{"formula": "Sr2Ir2Ga", "sg": "Immm", "xc": "ML-r²SCAN", "ρλ along the worst axis [×10⁻¹⁶ Ω m²]": 42.0}
{"formula": "Sc9Ta2FeCu3Ni6", "sg": "P1", "xc": "ML-r²SCAN", "absolute DOS spin polarization at E_F [%]": 1.2}
{"formula": "Ca3Y3Ag3SnGe2", "sg": "P-6m2", "xc": "ML-r²SCAN", "ε_2^inter(1.25 eV)": 18.6}
{"formula": "La2Ni5N4", "sg": "C2/m", "xc": "ML-r²SCAN", "bandwidth of hyperbolic dispersion [eV]": 0.000}